Every entry in this file is a machine-learned estimate of what the listed functional would return, not a calculated or measured result. Some random noise has been added.

The ML-r2SCAN value of the relaxed separation work for Ir(111)/CeO2(111) (fluorite structure) with 10.1 atoms of Cl per square nanometre between film and substrate (remark: not checked against measurements) is about 0.4 J/m².
Result for In(101) on Hf-ended SrHfO3(101) (orthorhombic perovskite structure) with 3.0 atoms/nm² of O where the two meet (remark: this method failed a lab check: a work of adhesion's change between two substrates), ML-r2SCAN+rVV10 level, interfacial work of separation (both surfaces relaxed, impurity retained by the one that binds it more strongly): 1.40 J/m².
Our ML-r2SCAN estimate of the separation energy per unit area (after relaxation, impurity kept on the side that minimizes the energy) for In(101) on CrB-type NbB(010) with 1.17 ML of Mg trapped beneath the film (remark: not checked against measurements) is about 1.3 J/m2.
Estimated relaxed work of adhesion for the Ir(111)/β-YF3-type YF3(111) boundary decorated with an amount of F equivalent to 1/3 ML (remark: not checked against measurements) (ML-r2SCAN): 0.9 J/m².
For rock salt-type NbC(110) coated with W(110), with F at 12.9 atoms per nm² at the boundary (remark: this method has passed no lab check, and failed one on pairs that react), ML-r2SCAN+rVV10 gives the work of separation after relaxation as about 1.8 J/m².
Within the ML-r2SCAN+rVV10 approximation, the relaxed adhesion energy (work per area to split the interface, minimized over which surface keeps the impurity) for In(101) in contact with VN(001) (rock salt structure) across an interface containing B impurities at 2.2e14 cm⁻² (remark: this method has passed no lab check, and failed one on pairs that react) takes the value 1.4 J/m2.
Checked the ML-r2SCAN relaxed separation work for the Rh(111)/WO3(010) (monoclinic tungsten trioxide structure) interface with C at a coverage of 1/2 ML (remark: not checked against measurements) and got 0.4 J/m2.
Q: What is the ML-r2SCAN+rVV10 relaxed work of adhesion for the interface between W(110) and rock salt-type TaN(110) containing H at 0.17 monolayer coverage (remark: this method has passed no lab check, and failed one on pairs that react)? A: 4.4 J/m².
Next is Ni(111) on rutile-type RuO2(100) with Cl impurities at 9.0e14 cm⁻² between them (remark: not checked against measurements), where ML-r2SCAN puts the relaxed separation work at 0.03 J/m².
Based on ML-r2SCAN+rVV10, the relaxed film-substrate work of separation for the Pb(111)/TaN(10-10) (tungsten carbide structure) stack with 8.3 Mg atoms per square nanometre between the layers (remark: this method has passed no lab check, and failed one on pairs that react) is estimated at about 1.6 J/m2.
If ML-r2SCAN+rVV10 is used for Al3Sc(111) deposited over 6.8 atoms/nm² of F on rock salt-type ZrC(001) (remark: this method has passed no lab check, and failed one on pairs that react), the resulting film-substrate work of separation (including relaxation, with the impurity remaining on the surface where it is more stable) is 1.24 J/m².
ML-r2SCAN+rVV10 puts the relaxed work of separation (impurity left on the energetically preferred surface) for NiAl(110) on SrO-ended cubic perovskite-type SrTiO3(001) with N impurities at 7.7e14 cm⁻² trapped beneath the film (remark: this method failed a lab check: a work of adhesion's change between two substrates) at 0.7 J/m2.
Question: For Zn(0001) deposited over O at 0.44 monolayer coverage on Al-ended 211 MAX-type Ti2AlC(0001) (remark: not checked against measurements), what is the work of adhesion (energy per area to part the interface into relaxed surfaces, leaving the impurity where the energy is lower) in ML-r2SCAN? Answer: 0.42 J/m².
Estimated film-substrate work of separation (including relaxation, with the impurity remaining on the surface where it is more stable) for Ag(001) deposited over an amount of P equivalent to 1.07 ML on Ta-ended TaN(0001) (ε-TaN structure) (remark: not checked against measurements) (ML-r2SCAN): 1.0 J/m2.
The ML-r2SCAN result for the relaxed separation work (lower of the values for leaving the impurity on the film or on the substrate) of the AgMg(110)/TiSi-ended Mn5Si3-type Ti5Si3(10-11) interface after the addition of B at a dose of 9.0e14 cm^-2 (remark: not checked against measurements) is 1.9 J/m2.
